These calculated values have been blurred a little, so none is exact.

In the approximate r2SCAN+rVV10 description of orthorhombic Hf₃AlN(001)/hexagonal Ho(101̄1), the ideal work of separation is about 2.52 J/m2.
Note that the approximate r2SCAN+rVV10 ideal work of separation for Pnma Ca2SiO4(010) on P4/ncc Sr3SiO5(110) is 1.63 J/m2.
In the case of P63/mmc Zn(0001) on P21/c LaTaO4(001) (remark: this method failed a lab check: work of separation), the ideal work of separation from approximate r2SCAN+rVV10 is 0.7 J/m2.
Our approximate r2SCAN+rVV10 estimate of the ideal work of separation for I-43d Y2C3(100) on P4/mmm CuAu(001) is 2.77 J/m2.
The short answer is that the approximate r2SCAN+rVV10 ideal work of separation for rhombohedral PdCoO₂(0001)/orthorhombic FeSi₂(201) (remark: this method failed a lab check: work of separation) is about 4.69 J/m2.
